Estimated by a model fitted to DFT

compound  system  functional  remark  (0/-1) CTL below the CBM [eV]
monoclinic hafnia  Ni–Lu defect pair (Ni_i–Lu_Hf)  ML-estimated HSE06 hybrid DFT  shallow levels aren't counted  2.14